Estimated by a model fitted to DFT

{"compound": "monoclinic ZrO2", "system": "tin incorporated on the zirconium sublattice next to germanium incorporated on the zirconium sublattice", "method": "estimated HSE", "remark": "shallow levels aren't counted", "transition level above valence band (-2/-4) [eV]": 4.46}
{"compound": "hexagonal La2O3", "space_group": "P-3m1, No. 164", "system": "tantalum incorporated on the lanthanum sublattice next to germanium incorporated on the lanthanum sublattice", "method": "ML-estimated HSE", "remark": "shallow levels aren't counted", "transition level above valence band (+3/+1) [eV]": 3.27}